Predictions of a model fitted to DFT for materials that may not exist.

Q: What does ML-r2SCAN meta-GGA give for monoclinic SrB2O2(OH)4 (No. 15) (remark: without LO-TO splitting)?
A: The top optical phonon is 3666 cm-1.

Task: estimate the ML-r2SCAN meta-GGA result for amorphous SiScTaOxNy (Si:Sc:Ta = 67:19:14, O:N = 75:25) (remark: a learned potential made the glass).
Answer: formation energy -2.51 eV/atom

Task: estimate the ML-HSE06 hybrid DFT result for a (100)-oriented monoclinic Li2CdGeTe2Se2 surface (No. 5) (from the bulk band edges).
Answer: ionization energy 5.47 eV

Q: What does ML-HSE06 hybrid DFT give for monoclinic H39C19N7O12 (No. 12)?
A: The estimated band gap is 4.68 eV.

Q: What does ML-r²SCAN+rVV10 give for TaSb2(20-1) (C2/m) grown on Li(100) (Im-3m) (remark: this method failed a lab check)?
A: The work of separation is 1.82 J/m².

Task: estimate the ML-HSE06 hybrid DFT result for amorphous Ge24Sb12Se39Te25 (remark: a learned potential made the glass).
Answer: estimated gap without tail states 1.70 eV

Q: What does ML-r²SCAN+rVV10 give for amorphous Mg0.38Al0.36Si0.26O1.44 (remark: a learned potential made the glass)?
A: The density is 2.88 g/cm³.

Task: estimate the ML-r2SCAN meta-GGA result for cubic ordered Sr0.75Ca0.25O (No. 221).
Answer: energy of formation -3.00 eV/atom

Q: What does ML-HSE06 hybrid DFT give for SrBr2·6H2O (P321)?
A: The electronic permittivity is 2.49.

Task: estimate the ML-r²SCAN with HSE06 band edges result for a Co_{Mg} center in cubic Mg2Ge (dimagnesium germanide) (No. 225) (remark: further charges may be stable).
Answer: transition level above valence band (0/-1) 0.29 eV

Task: estimate the ML-r²SCAN+U and HSE06 result for monoclinic ZnCuNaO4 (No. 12).
Answer: electronic permittivity 4.73

Task: estimate the ML-DD-RSH-CAM result for interstitial Ag in AlAgTe2 (P-421m) (remark: further charges may be stable).
Answer: transition level above valence band (+1/0) 1.79 eV

Task: estimate the ML model of a dielectric-dependent hybrid+SOC result for the KTa0.25Nb0.75O3/Ba0.5Sr0.5HfO3 interface on a (001) BaSn0.5Ge0.5O3 substrate (remark: this method failed a lab check).
Answer: hole barrier from the first layer into the second 0.44 eV

Q: What does ML-HSE06 hybrid DFT give for PdTa4O8 (R-3)?
A: The estimated band gap is 0.03 eV.

Task: estimate the ML-r2SCAN meta-GGA result for amorphous Si–B–N–H (10 at.% Si, 15 at.% B, 56 at.% N and 19 at.% H, ρ = 2.261 g/cm³) (remark: a learned potential made the glass).
Answer: static dielectric constant 5.52

Task: estimate the ML-r²SCAN+U result for rhombohedral As4Ti2TcO12 (No. 148).
Answer: energy of formation -1.95 eV/atom